# Neural-network predictions for real and hypothetical materials (not first-principles results)

When melt-quenched amorphous Se0.55Sb0.36S0.09 is calculated with ML-r²SCAN with HSE06's shift (remark: a learned potential made the glass; this method failed a lab check), the predicted Tauc gap is 1.34 eV.

We ran ML-r²SCAN with HSE06's shift on amorphous Hf60Ca16Ba13Ti11 oxide (remark: a learned potential made the glass; this method failed a lab check) and found that its predicted Tauc gap is 4.65 eV.

When melt-quenched amorphous Hf0.61Ta0.25W0.14O2.27 is calculated with ML-r²SCAN with HSE06's shift (remark: a learned potential made the glass; this method failed a lab check), the predicted Tauc gap is 4.30 eV.

When melt-quenched amorphous S0.57Te0.28Zr0.15 is calculated with ML-r²SCAN with HSE06's shift (remark: a learned potential made the glass; this method failed a lab check), the predicted Tauc gap is 1.11 eV.

When melt-quenched amorphous Hf0.37Ti0.33La0.24Si0.06O1.88 is calculated with ML-r²SCAN with HSE06's shift (remark: a learned potential made the glass; this method failed a lab check), the predicted Tauc gap is 4.46 eV.

We ran ML-r²SCAN with HSE06's shift on amorphous Al50O48Hf2 oxide (remark: a learned potential made the glass; this method failed a lab check) and found that its predicted Tauc gap is 5.43 eV.

When melt-quenched amorphous Ge0.71Na0.19Bi0.1O1.67 is calculated with ML-r²SCAN with HSE06's shift (remark: a learned potential made the glass; this method failed a lab check), the predicted Tauc gap is 4.31 eV.

We ran ML-r²SCAN with HSE06's shift on melt-quenched amorphous silicon zirconium aluminum boron oxynitride (Zr/(Si+Zr+Al+B) = 0.26, Al/(Si+Zr+Al+B) = 0.24, B/(Si+Zr+Al+B) = 0.07, N/(N+O) = 0.24) (remark: a learned potential made the glass; this method failed a lab check) and found that its predicted Tauc gap is 4.22 eV.